Properties predicted by machine learning for possibly hypothetical materials.

Compound; Functional; Remark; Density [g/cm³]
amorphous Si–Zr–Mg–O–N (19.6 at.% Si, 11.2 at.% Zr, 5.4 at.% Mg, 57.4 at.% O and 6.4 at.% N); ML-r2SCAN+rVV10; a learned potential made the glass; 3.50